According to ML-r2SCAN, Ca in Cu at 750 K has a free energy of segregation to grain boundaries of -1.34 eV.
At the ML-r2SCAN level, tellurium in palladium at 650 K shows a free energy of segregation to grain boundaries of -0.52 eV.